Values estimated by a neural network for materials that may not exist:

At the ML-r2SCAN level, a neutral V(N) center in wurtzite-derived manganese germanium nitride (N-rich) shows a formation energy of 2.66 eV. According to ML-r²SCAN+rVV10, a neutral Se vacancy in Sn5HgPdAu2Se7 [Pm] (Se-rich) has a formation energy of 1.33 eV. At the ML-r2SCAN level, a neutral Zn vacancy in Zn3Co2Ni4C3 [Pmn21] (Zn-rich) shows a formation energy of 1.08 eV. According to ML-r2SCAN, a neutral V(Mo) center in Mo3CaSe4 [P-1, no. 2] (Mo-rich) has a formation energy of 2.15 eV. At the ML-r2SCAN level, a neutral V(Cd) center in Zn3CdSe4 [P3m1, no. 156] (Cd-rich) shows a formation energy of 2.95 eV. At the ML-r2SCAN level, a neutral Se vacancy in Zr2AsSe [P63/mmc] (Se-rich) shows a formation energy of 3.92 eV. According to ML-r2SCAN, a neutral Ru vacancy in BaRu2P4 [P2/m] (Ru-rich) has a formation energy of 2.60 eV. According to ML-r2SCAN, a neutral V(Te) center in Zn4B6O12Te [I-43m, no. 217] (Te-rich) has a formation energy of 4.42 eV. According to ML-r²SCAN+rVV10, a neutral V(Hg) center in ZnCd2Hg2S5 [I-4m2, no. 119] (Hg-rich) has a formation energy of 2.29 eV. At the ML-r2SCAN level, a neutral V(Ag) center in Cd6Ag7 [R-3m, no. 166] (Ag-rich) shows a formation energy of 0.44 eV. At the ML-r²SCAN+rVV10 level, a neutral V(Sb) center in Sr2Sb2Se5 [Ima2, no. 46] (Sb-rich) shows a formation energy of 1.15 eV. According to ML-r2SCAN, a neutral V(B) center in Nb3Ta3B8 [Fmm2, no. 42] (B-rich) has a formation energy of 0.72 eV.